ML-DFT-r2SCAN gives a Ca₃Zn electrode on a-SiO₂ (remark: a learned potential made the glass; this method failed a lab check) a Φm,eff of 2.98 eV.
ML-DFT-r2SCAN gives a zirconium monosilicide electrode on a-ZrO₂, with 4.5 interfacial O atoms per nm² (remark: a learned potential made the glass; this method failed a lab check) a Φm,eff of 3.76 eV.
ML-DFT-r2SCAN predicts that an IrIn electrode on a-ZrO₂ (remark: a learned potential made the glass; this method failed a lab check) has a Φm,eff of 4.08 eV.
ML-DFT-r2SCAN predicts that crystalline Cr3Al on amorphous Al2O3 (remark: a learned potential made the glass; this method failed a lab check) has a Φm,eff of 4.11 eV.
ML-DFT-r2SCAN predicts that Re3Au on amorphous Al2O3 (remark: a learned potential made the glass; this method failed a lab check) has a Φm,eff of 4.55 eV.
ML-DFT-r2SCAN predicts that a scandium trialuminide electrode on a-SiO₂ (remark: a learned potential made the glass; this method failed a lab check) has a Φm,eff of 3.79 eV.
ML-DFT-r2SCAN predicts that a crystalline Pt₃ScN₄ electrode on a-ZrO₂ (remark: a learned potential made the glass; this method failed a lab check) has a Φm,eff of 4.28 eV.
ML-DFT-r2SCAN gives a crystalline TiMoC₂ electrode on a-HfSiO₄, with 4.5 interfacial O atoms per nm² (remark: a learned potential made the glass; this method failed a lab check) a Φm,eff of 4.29 eV.
ML-DFT-r2SCAN predicts that a Pt₃Cr electrode on a-HfO₂, with 7 interfacial O atoms per nm² (remark: a learned potential made the glass; this method failed a lab check) has a Φm,eff of 5.86 eV.
ML-DFT-r2SCAN gives a crystalline SbNb electrode on a-Al₂O₃ (remark: a learned potential made the glass; this method failed a lab check) a Φm,eff of 4.60 eV.
ML-DFT-r2SCAN predicts that a Ti₃Ca electrode on a-Al₂O₃, with 2 interfacial O atoms per nm² (remark: a learned potential made the glass; this method failed a lab check) has a Φm,eff of 3.25 eV.
ML-DFT-r2SCAN gives IrCd on amorphous HfSiO4 (remark: a learned potential made the glass; this method failed a lab check) a Φm,eff of 4.10 eV.
ML-DFT-r2SCAN gives a crystalline Hf₃Au electrode on a-HfO₂, with 7 interfacial O atoms per nm² (remark: a learned potential made the glass; this method failed a lab check) a Φm,eff of 3.56 eV.
ML-DFT-r2SCAN gives a crystalline InIr electrode on a-ZrO₂ (remark: a learned potential made the glass; this method failed a lab check) a Φm,eff of 4.30 eV.
ML-DFT-r2SCAN predicts that a W₃Zn electrode on a-SiO₂ (remark: a learned potential made the glass; this method failed a lab check) has a Φm,eff of 4.10 eV.
ML-DFT-r2SCAN predicts that PtGa on amorphous HfO2 (remark: a learned potential made the glass; this method failed a lab check) has a Φm,eff of 4.18 eV.